# Learned estimates of DFT results

Calculations on La2MgRh3Sb4 (P-4m2) with ML-r²SCAN yield a ΔHf of -0.91 eV/atom. Calculations on NaSrBiS3 (P2_1/m) with ML-r²SCAN yield a ΔHf of -1.36 eV/atom. With ML-HSE, we obtain for amorphous SiO2-Al2O3-Y2O3 (26.3 mol% Al2O3 and 5.3 mol% Y2O3, balance SiO2) (remark: a learned potential made the glass) an estimated E_gap (incl. tail states) of 5.74 eV. Calculations on the (1 0 1) surface plane of Ag2BeSiGe4 (I-4) with ML-r²SCAN yield an E_surf of 0.81 J/m^2.